Crystal & Space group & Case & Theory & Result \\
\hline
Sc3Rh4Zn & P4/mmm & (110) surface & ML-r2SCAN & adsorption energy of O by r2SCAN -1.83 eV \\
CaPd$_7$Te$_2$ & #139 & (110) slab & ML-r2SCAN & adsorption energy of O by r2SCAN 1.03 eV \\
O$_8$PbV$_3$ & #12 & (11$\bar{2}$) slab & ML-RPBE & adsorption energy of OH by RPBE 0.50 eV \\
NbSc$_4$ & #69 & (013) slab & ML-RPBE & adsorption energy of O by RPBE -3.54 eV \\
O$_5$Ta$_2$Zn & #1 & (02$\bar{1}$) slab & an ML model of the study of adsorption in HSE06+D4 (starting from r²SCAN's structures) & adsorption energy of CO by HSE06+D4 -1.35 eV \\
ordered RbI$_{0.8}$Br$_{0.2}$ & #71 & (101) slab & ML-RPBE & adsorption energy of H by RPBE 1.72 eV \\
Nb2VC2 & R-3m & (0001) surface & ML-BEEF-vdW, on RPBE's structures & adsorption energy of H by BEEF-vdW -1.02 eV \\
Y27PN26 & Fm-3m & (100) surface & an ML model of the study of adsorption in HSE06 (starting from r²SCAN+rVV10's structures) & adsorption energy of O by HSE06 0.06 eV \\
Pt$_2$Y$_3$Zn$_3$ & #189 & (11$\bar{2}$1) slab & ML-r2SCAN & adsorption energy of CO by r2SCAN -1.53 eV \\
AcIn$_{28}$Pb$_2$Sn$_7$ & #87 & (100) slab & ML-RPBE & adsorption energy of S by RPBE -0.68 eV \\
C$_2$GaHf$_4$ & #63 & (130) slab & ML-RPBE & adsorption energy of OH by RPBE -2.13 eV \\
Hf$_{23}$Se$_{32}$ & #1 & (001) slab & ML-r2SCAN & adsorption energy of NH3 by r2SCAN -1.41 eV \\
Al$_3$GeIr$_4$ & #146 & (21$\bar{3}$1) slab & ML-r2SCAN & adsorption energy of F by r2SCAN -1.14 eV \\
SrLaTl2 & P4/mmm & (100) surface & ML-RPBE & adsorption energy of N by RPBE -1.11 eV \\
ZrSi & Fm-3m & (100) surface & an ML model of the study of adsorption in HSE06+D4 (starting from r²SCAN's structures) & adsorption energy of H by HSE06+D4 -0.10 eV \\
CaZnSe2 & Pnma & (110) surface & ML-r2SCAN & adsorption energy of F by r2SCAN -0.10 eV \\